However they are worded, all statements below give machine-learned estimates of the named method's results, not calculations or measurements. Some random noise has been added.

Entry for interstitial N next to interstitial S in diamond-cubic Ge (Fd-3m): estimated HSE pair binding energy for neutral pair from neutral constituents (positive means attraction) = 1.98 eV.
Estimated HSE | N on O's site next to Na on Sc's site in cubic Sc2O3 (Ia-3) | binding energy of the complex (positive means attraction) for neutral pair from neutral constituents | 0.7 eV
Based on estimated HSE, the binding energy (positive if they attract) (between neutral defects) for an yttrium dopant on a germanium site complexed with gold at an interstitial site in zinc-blende SiGe (ordered alloy phase) is estimated at 2.7 eV.
For the defect in Ge made by adding interstitial Mo to the vacancy-dopant cluster SeV (remark: all defects neutral), the interstitial trapping energy expected from estimated HSE is 2.5 eV.
[estimated HSE] The complex binding energy (positive = bound) for neutral pair from neutral constituents for the Pt-Sc pair (Pt_{Zr}–Sc_{i}) in HZO (Pc, ordered alloy) is 7.0 eV.
Within estimated r²SCAN, the segregation energy per atom (most stable interface position minus a position inside the semiconductor) for the Se-on-Si substitution in the interfacial region of ZrGe2/SiGe (110) (remark: an idealized interface) comes to -2.1 eV.
[estimated HSE] The binding energy of the complex (neutral defects, positive = bound) for N at the Ge position adjacent to S at the Si position in zinc-blende Si0.5Ge0.5 (alloy with ordered site occupancy) is 2.95 eV.
For the Sb_S substitutional defect next to a vacancy left by a missing W atom in ML WS2, the pair binding energy (neutral charge states, negative if unbound) at the estimated HSE level of theory is about 1.40 eV.
Estimated HSE | a pair made of a hydrogen dopant on an oxygen site and a carbon dopant on a cerium site (HO–CCe) in fluorite CeO$_2$ | association energy for neutral pair from neutral constituents (isolated defects minus complex) | 3.7 eV
Turning to Fe occupying one Te site as a nearest neighbour of an extra Cl atom on the monolayer in ML MoTe2 (remark: all defects neutral), the estimated HSE defect-defect binding energy amounts to 2.78 eV.
Q: What is the estimated r²SCAN solute segregation energy (energy with the dopant at its preferred interface site less that with it in the semiconductor) for B on the Si sublattice at the Si (100) face beneath a layer of Eu (bcc) (remark: an idealized interface)? A: -0.85 eV.
What does estimated r²SCAN give for the separation energy per unit area (after relaxation, impurity kept on the side that minimizes the energy) of Nb (110) bonded to Ta2B (101) with F at 0.33 monolayer coverage in between (remark: not checked against measurements)? about 2.1 J m-2.
